Surrogate-model predictions

| compound | method | remark | interface separation energy [J m-2] |
|---|---|---|---|
| P6/mmm FeSn(20-21) on Pnma Ca2Sn(001) | ML-r2SCAN+rVV10 | this method failed a lab check: work of separation | 1.4 |
| lithium hydride (100)/manganese telluride (10-10) interface | ML-r2SCAN+rVV10 | - | 0.3 |
| mercury polonide (110)/pentatantalum trisilicide (110) interface | ML-r2SCAN+rVV10 | - | 2.8 |
| Ti3O(10-11)/MgBe2N2(0001) interface | ML-r2SCAN+rVV10 | this method failed a lab check: work of separation | 1.9 |
| Ru4Si3(001)/selenium dioxide (100) interface | ML-r2SCAN+rVV10 | this method failed a lab check: work of separation | 1.3 |
| platinum monogermanide (101)/AuSn4(001) interface | ML-r2SCAN+rVV10 | - | 1.6 |
| I4/mcm W2B(101) on I4/m Nb5Se4(110) | ML-r2SCAN+rVV10 | - | 2.5 |
| Fm-3m HfC(100) on I41/a SrMoO4(112) | ML-r2SCAN+rVV10 | this method failed a lab check: work of separation | 1.1 |